Cr3GaMn2S8 in R-3m; ML-r2SCAN shifted to the HSE06 gap; refractive index perpendicular to the c axis at 589 nm: 3.1
Ga3Cu8Mg in R3m; ML-DFT (r2SCAN); interband imaginary permittivity ε″ at 5 eV: 6.2